Y2GdC2O6F3 (space group P-3m1), T = 300 K
functional: ML-r2SCAN meta-GGA
κL (isotopically pure): 2.03 W/mK

scandium tantalate (ScTaO4) (space group P2/c), temperature: 300
functional: ML-r2SCAN meta-GGA
direction-averaged phonon thermal conductivity of the isotopically pure crystal at 300 K from the Boltzmann transport equation with r2SCAN: 9.8 W/mK

Bi2InScAc2O9 (space group P21/c), T = 300 K
functional: ML-r2SCAN meta-GGA
κL (isotopically pure): 2.22 W/mK

Os3LiNa2Cl18 (space group R3c), T = 300 K
functional: ML-r²SCAN+rVV10
κL (isotopically pure): 0.53 W/mK

ordered MgAl2Te0.5Se1.5S2 (space group C2/m), T = 300 K
functional: ML-r²SCAN+rVV10
κL (isotopically pure): 6.0 W/mK

CdGaSbSe (space group R3m)
functional: ML-r2SCAN meta-GGA
direction-averaged phonon thermal conductivity of the isotopically pure crystal at 300 K from the Boltzmann transport equation with r2SCAN: 9.5 W/mK

K2SiAs2 (space group Ibam)
functional: ML-r²SCAN+rVV10
direction-averaged phonon thermal conductivity of the isotopically pure crystal at 300 K from the Boltzmann transport equation with r2SCAN: 1.89 W/mK

FePSe3 (space group P-1), T = 300 K
functional: ML-r²SCAN+rVV10
κL (isotopically pure): 2.45 W/mK

TiSnO4 (space group P-1), T = 300 K
functional: ML-r2SCAN meta-GGA
κL (isotopically pure): 7.9 W/mK

V4GaNaK4O14 (space group P-4), T = 300 K
functional: ML-r²SCAN+U
κL (isotopically pure): 0.64 W/mK

Sc3O4Br (space group P21/m)
functional: ML-r2SCAN meta-GGA
direction-averaged phonon thermal conductivity of the isotopically pure crystal at 300 K from the Boltzmann transport equation with r2SCAN: 5.6 W/mK

K2NaCu3Se12 (space group Fmm2)
functional: ML-r²SCAN+rVV10
direction-averaged phonon thermal conductivity of the isotopically pure crystal at 300 K from the Boltzmann transport equation with r2SCAN: 0.40 W/mK